Values estimated by a neural network for real and hypothetical materials (not simulated directly)

Ca2YCo4Ag3 in P-4m2 by ML-DFT (r2SCAN) -> estimated band gap with SOC 0.00 eV
AcZn2VN4 in I-42m by ML-r2SCAN shifted to the HSE06 gap -> refractive index perpendicular to the c axis at 589 nm 2.97
In₅Ba₆ in Immm, #71 by ML-DFT (r2SCAN) -> E_coh (SOC) 2.61 eV atom⁻¹
Zr7SnO16 in I-4m2 by ML-DFT (PBEsol) -> Young's modulus E 109 GPa
CuPd₂Hf₃ in P4/mmm, #123 by ML-DFT (r2SCAN) -> D(EF) 0.86 per eV per atom
Sn₄PtPdSr₂ in Amm2, #38 by ML-DFT (r2SCAN) -> E_coh (SOC) 3.87 eV atom⁻¹
YZr3B4 in P2/c by ML-DFT (r2SCAN) -> rms band velocity at the Fermi level 3.28 ×10⁵ m/s
La₄Zn₁₁HPt₄ in R3̄m, #166 by ML-DFT (r2SCAN) -> dielectric loss factor ε″ at 633 nm wavelength 16.8